C30H30Br2O16Tm2 (space group P-1) / ML-r²SCAN+rVV10 shifted to the HSE06 gap / refractive index n (λ → ∞) 1.75
K6SbO5Cl (space group F-43m) / ML-r²SCAN+rVV10 shifted to the HSE06 gap / refractive index n (λ → ∞) 1.593
CaHgGe2As4 (space group I-4) / ML-r²SCAN shifted to the HSE06 gap / refractive index n (λ → ∞) 3.64
Tl2HfAt2Br4 (space group C2/m) / ML-r²SCAN+rVV10 shifted to the HSE06 gap / refractive index n (λ → ∞) 2.29
C10H21VO3 (space group P2_1) / ML-r²SCAN+rVV10 shifted to the HSE06 gap / refractive index n (λ → ∞) 1.66
Ca2InTiS5 (space group Cmc2_1) / ML-r²SCAN+rVV10 shifted to the HSE06 gap / refractive index n (λ → ∞) 2.40
Li2CdI4 (space group I-42m) / ML-r²SCAN+U+rVV10 shifted to the HSE06 gap / refractive index n (λ → ∞) 1.91
Rb2In2Sb2O (space group C2/m) / ML-r²SCAN+rVV10 shifted to the HSE06 gap / refractive index n (λ → ∞) 2.86
C16H13FO3Mo (space group P-1) / ML-r²SCAN+rVV10 shifted to the HSE06 gap / refractive index n (λ → ∞) 1.90
Li3Ta3O6(BO3)2 (space group P312) / ML-r²SCAN shifted to the HSE06 gap / refractive index n (λ → ∞) 1.94
N18H14Te (space group C2/c) / ML-r²SCAN+rVV10 shifted to the HSE06 gap / refractive index n (λ → ∞) 1.81
TlPb2F9 (space group P321) / ML-r²SCAN shifted to the HSE06 gap / refractive index n (λ → ∞) 1.70
NaHoMoO4(SO4) (space group I-4) / ML-r²SCAN shifted to the HSE06 gap + SOC / refractive index n (λ → ∞) 1.89
KZn4As3 (space group Cmmm) / ML-r²SCAN shifted to the HSE06 gap / refractive index n (λ → ∞) 3.36
NiCl2F8 (space group P-1) / ML-r²SCAN+rVV10 shifted to the HSE06 gap / refractive index n (λ → ∞) 1.66
Cs5SnP3 (space group Pnma) / ML-r²SCAN+rVV10 shifted to the HSE06 gap / refractive index n (λ → ∞) 2.50